Values estimated by a neural network for real and hypothetical materials (not first-principles results).

At the ML model of a dielectric-dependent hybrid with spin–orbit coupling level, the β-AlxIn1−xGaO3 (x = 0.5)/β-(InxGa1−x)2O3 (x = 0.125) heterojunction, strained to β-In0.5Ga1.5O3 (010) (remark: this method failed a lab check) shows a hole barrier from the first layer into the second of 0.17 eV.